About these data: all values are estimated by a machine-learned model of the named method and are neither calculated nor measured. Some random noise has been added.

Based on ML-HSE06, the binding energy (positive if they attract) (between neutral defects) for a nearest-neighbor In_Ge–Vac_Ge pair in zinc-blende SiGe (F4̄3m, ordered alloy structure) is estimated at 2.1 eV.
As for a palladium–palladium defect pair (Pd_Ge–Pd_Ge) in zinc blende Si0.5Ge0.5 (an ordered alloy), the complex binding energy (neutral defects, > 0 is attractive) with ML-HSE06 comes out at 0.39 eV.
The value we adopt for the ML-HSE06 capture energy (drop in energy on adding one neutral interstitial to the neutral cluster) of a single O interstitial bound to the dopant-decorated vacancy B2V in diamond-cubic germanium (#227) is about 3.7 eV.
The entry for substitutional aluminum on the germanium site adjacent to substitutional aluminum on the germanium site (AlGe–AlGe) in zinc-blende SiGe (ordered alloy) records the ML-HSE06 binding energy of the complex for neutral pair from neutral constituents (> 0 is attractive) as 0.4 eV.
In the case of the Nb–Au complex (Nb_Si–Au_i) in zinc-blende SiGe (an ordered alloy), the complex binding energy (neutral defects, energy released on pairing) from ML-HSE06 is 1.3 eV.
With ML-HSE06, the capture energy (drop in energy on adding one neutral interstitial to the neutral cluster) for Si-I containing the Ag_i defect attached to a dopant-vacancy complex of composition GaV is 4.44 eV.
Question: For the Ptᵢ-Feᵢ associate in zinc-blende Si₀.₅Ge₀.₅ (atomically ordered alloy), what is the binding energy of the complex (positive = bound) for neutral pair from neutral constituents in ML-HSE06? Answer: about 1.2 eV.
ML-HSE06 | the Ni_{i}–Te_{Ge} pair in diamond-cubic germanium | association energy (neutral pair from neutral constituents, isolated defects minus complex) | 0.8 eV
Question: For a W atom occupying a Si lattice site paired with a Pd atom occupying a Ge lattice site in zincblende Si0.5Ge0.5 (an ordered alloy), what is the binding energy (positive if they attract) (between neutral defects) in ML-HSE06? Answer: about 0.6 eV.
